Approximate values from a learned model for possibly hypothetical materials

Task: estimate the ML-r2SCAN meta-GGA result for the barium rhodium gallium phosphide BaRh₂GaP in #107.
Answer: imaginary part of the interband dielectric function at 5 eV 5.85

Q: What does ML-r2SCAN meta-GGA give for SnCN2 in P63/mmc?
A: The imaginary part of the interband dielectric function at 5 eV is 5.08.

Q: What does ML-r2SCAN meta-GGA give for NiCo₃Sb₃S₅ in #146?
A: The imaginary part of the interband dielectric function at 5 eV is 8.38.

Q: What does ML-r2SCAN meta-GGA give for the bismuth scandium sulfide BiSc₂S₂ in #166?
A: The imaginary part of the interband dielectric function at 5 eV is 6.78.

Q: What does ML-r2SCAN meta-GGA give for the molybdenum tin carbide Mo₃SnC₂ in #194?
A: The imaginary part of the interband dielectric function at 5 eV is 12.9.

Task: estimate the ML-r2SCAN meta-GGA result for intermetallic Pd₈Co₂Mg in #12.
Answer: imaginary part of the interband dielectric function at 5 eV 5.22

Q: What does ML-r2SCAN meta-GGA give for Zr₈Cu₄₀Te₃Se₂S₁₂ in #156?
A: The imaginary part of the interband dielectric function at 5 eV is 6.76.

Q: What does ML-r2SCAN meta-GGA give for intermetallic Ti₅NbBi₂ in #139?
A: The imaginary part of the interband dielectric function at 5 eV is 9.9.

Task: estimate the ML-r2SCAN meta-GGA result for the cerium aluminum cobalt boride CeAlCo₂B₂ in #123.
Answer: imaginary part of the interband dielectric function at 5 eV 9.6

Q: What does ML-r2SCAN meta-GGA give for the cobalt vanadium germanide CoV₆Ge₂ in #189?
A: The imaginary part of the interband dielectric function at 5 eV is 9.3.

Task: estimate the ML-r2SCAN meta-GGA result for Ni₂As₂₄PdRu₉ in #143.
Answer: imaginary part of the interband dielectric function at 5 eV 14.4

Task: estimate the ML-r2SCAN+rVV10 result for Bi7Ag3 in R3m.
Answer: imaginary part of the interband dielectric function at 5 eV 3.72